Output of a DFT surrogate for possibly hypothetical materials:

InW2Ti2C3 [No. 187] by ML-r²SCAN → density ρ 10.4 g/cm³
Sr2La3ZrBi2Sb4Pd6 [P-3m1] by ML-r²SCAN → density ρ 8.05 g/cm³
SnSr2P2 [No. 36] by ML-LDA → density ρ 4.42 g/cm³
LaY2Al3Ni9 [Pm] by ML-r²SCAN → density ρ 6.93 g/cm³
Nb3NiO8 [No. 14] by ML-HSE06 → density ρ 5.70 g/cm³
PdY5Se4 [No. 139] by ML-r²SCAN → density ρ 5.99 g/cm³
PdPtAl [P63/mmc] by ML-r²SCAN → density ρ 12.5 g/cm³
Hg5Pd5Fe2 [No. 12] by ML-r²SCAN → density ρ 13.2 g/cm³